crystal	symmetry	case	theory	remark	result
cadmium gallium oxide (CdGa2O4)	#227	Cd-on-Ga antisite	ML-HSE06	further charges may be stable	charge-state transition level (0/-) referenced to the VBM 0.82 eV
Fr3O4	#43	-	ML-HSE06	-	estimated VBM–CBM gap 0.84 eV
amorphous La65Si27Al8 oxide	-	-	ML-r²SCAN	a learned potential made the glass	estimated band gap including tail states 4.29 eV
zinc manganese fluoride (ZnMnF4)	#14	-	ML-r²SCAN+U	-	formation enthalpy -2.80 eV atom⁻¹